# Predictions of a model fitted to DFT for real and hypothetical materials (not calculations)

We ran ML-r²SCAN on BaZnPtO3 (C2/m) and found that its hole mass is 1.87 m0.
We ran ML-r²SCAN on B2HfO5 (Pnma) and found that its hole mass is 2.61 m0.
We ran ML-r2SCAN+rVV10 on C3H2F3N (C2/m) and found that its hole mass is 7.2 m0.
We ran ML-r2SCAN+rVV10 on Ca3SbP (C2/m) and found that its hole mass is 0.57 m0.
We ran ML-r²SCAN on CsNaBeH4 (Immm) and found that its hole mass is 1.79 m0.
When Zn6H7Br2N (P21/c) is calculated with ML-r2SCAN+rVV10, the hole mass is 1.87 m0.
When Y2FeMnO6 (Cmm2) is calculated with ML-r2SCAN+U, the hole mass is 2.57 m0.
We ran ML-HSE06 with spin-orbit coupling where it matters, averaged at 300 K, over all directions on BaGdCuSeS2 (Cmcm) (carriers: holes) and found that its ⟨mh*⟩ (HSE06) is 0.90 m0.
We ran ML-r²SCAN on InSb2O4Cl (P21/c) and found that its hole mass is 1.85 m0.
When RbCuCl4 (C2/c) is calculated with ML-r2SCAN+rVV10, the hole mass is 5.0 m0.
When Sc4Cu2Ag4Se9 (C2) is calculated with ML-r²SCAN, the hole mass is 0.76 m0.
We ran ML-r²SCAN on Cs2PtH4 (P42/mnm) and found that its hole mass is 19.7 m0.
We ran ML-r2SCAN+rVV10 on Bi3O4Cl (P2/c) and found that its hole mass is 2.80 m0.
When Ga4H14I6N2Pb (P4mm) is calculated with ML-r2SCAN+rVV10, the hole mass is 0.69 m0.
We ran ML-r2SCAN+rVV10 on LuGe6P7S22 (R-3) and found that its hole mass is 3.07 m0.
We ran ML-r2SCAN+rVV10 on C11H14IN3O3S (P-1) and found that its hole mass is 8.4 m0.
We ran ML-r2SCAN+U on Mg30TiSnO32 (P4/mmm) and found that its hole mass is 19.6 m0.
We ran ML-r2SCAN+U+rVV10 on GaIrV2O8 (Cm) and found that its hole mass is 2.79 m0.
When Cr2Fe2TcIr2Br20 (P1) is calculated with ML-r2SCAN+U+rVV10, the hole mass is 7.4 m0.
When NaCuFeF6 (C2/c) is calculated with ML-r2SCAN+U, the hole mass is 29.2 m0.
When SrPbTe4 (P31m) is calculated with ML-r2SCAN+rVV10, the hole mass is 0.51 m0.
When Ru11TcO48 (P1) is calculated with ML-r2SCAN+rVV10, the hole mass is 26.6 m0.
When Ba2PdPbO6 (P21/c) is calculated with ML-r²SCAN, the hole mass is 2.07 m0.
When Li2TlKF6 (R3) is calculated with ML-r²SCAN, the hole mass is 14.4 m0.